# Approximate values from a learned model for real and hypothetical materials

crystal & symmetry & method & mean phonon frequency [cm-1] \\
\hline
MgNiZrO$_4$ & No. 25 & ML-r²SCAN+U & 358 \\